Formula, Method, Remark, Electron tunneling barrier [eV]
interface between a-Ga0.6Pr0.4O0.91P0.39 and 1L-WSe2, ML-r2SCAN with hybrid band edges, a learned potential made the glass; this method failed a lab check; 4f levels left out, 1.45
interface between a-Ho0.7Hf0.3O1.65 and GaN, ML-r2SCAN with hybrid band edges, a learned potential made the glass; this method failed a lab check; 4f levels left out, 1.54
amorphous MgSrO2 on InAs, ML-r2SCAN with hybrid band edges, a learned potential made the glass; this method failed a lab check, 2.79
amorphous Mg0.5Si0.5O1.29N0.14 on SiGe3, ML-r2SCAN with hybrid band edges, a learned potential made the glass; this method failed a lab check, 2.93